Surrogate-model predictions for materials that may not exist (not calculations).

crystal  space group  functional  result
K6O2S  P31m, no. 157  ML-r2SCAN+rVV10  hole mass 14 m_e
Mn2PN3  Cmc2_1, no. 36  ML-HSE06 with spin-orbit coupling where it matters, averaged at 300 K, over all directions  mean hole mass in HSE06 1.5 mₑ
CaAlIO6  P-31c  ML-r2SCAN  hole mass 8 m_e
C12H15Cl2NO2S  Cc, no. 9  ML-r2SCAN+rVV10  hole mass 15 m_e
AgSbTeS  C2/m  ML-r2SCAN  hole mass 0.5 m_e
C30H28S2  P-1  ML-r2SCAN+rVV10  hole mass 6 m_e
ZrVBr6  P-31m, no. 162  ML-r2SCAN+U+rVV10  hole mass 19 m_e
Na2AmAtO6  R-3, no. 148  ML-r2SCAN  hole mass 2.2 m_e
Ta3P6RuO24  R3, no. 146  ML-r2SCAN  hole mass 26 m_e
Rb(NH3)OH  P2_1/c, no. 14  ML-r2SCAN+rVV10  hole mass 11 m_e
PtSnS3  P-1, no. 2  ML-r2SCAN+rVV10  hole mass 0.8 m_e
SrMgCdCl6  P-31c  ML-r2SCAN+rVV10  hole mass 6 m_e
NaTlZnF6  P-31c, no. 163  ML-r2SCAN  hole mass 15 m_e
cubic strontium magnesium molybdate  -  ML-r2SCAN  hole mass 1.9 m_e
Nb3Ge4SbPd4O24  P-1, no. 2  ML-r2SCAN  hole mass 7 m_e
Ca7Sb4O  C2/m, no. 12  ML-r2SCAN+rVV10  hole mass 0.6 m_e
Ba3Nb5O14N  Pmmn, no. 59  ML-r2SCAN  hole mass 2.8 m_e
DyCdRhO4  Imma, no. 74  ML-r2SCAN  hole mass 2.1 m_e
zirconium nitride bromide  P4/nmm, no. 129  ML-r2SCAN+rVV10  hole mass 0.8 m_e
Cs4RbNa3H8  R-3m, no. 166  ML-r2SCAN+rVV10  hole mass 1.2 m_e
Na2MoSe4  Pnma, no. 62  ML-r2SCAN+rVV10  hole mass 1.3 m_e
CuInSi2As4  Pnma, no. 62  ML-r2SCAN+rVV10  hole mass 0.4 m_e
TlAsSe2  Cc, no. 9  ML-r2SCAN+rVV10  hole mass 0.9 m_e
SbMg2O7  P2_1/c, no. 14  ML-r2SCAN  hole mass 10 m_e